Approximate values from a learned model (not first-principles results):

Task: estimate the ML-DFT (r2SCAN) result for KRh6GeAs3 [P-6m2, #187].
Answer: ρ_calc 9.04 g/cc

Q: What does ML-DFT (r2SCAN) give for Zn4Ge5 [I4/mmm, #139]?
A: The estimated E_g (with SOC) is 0.00 eV.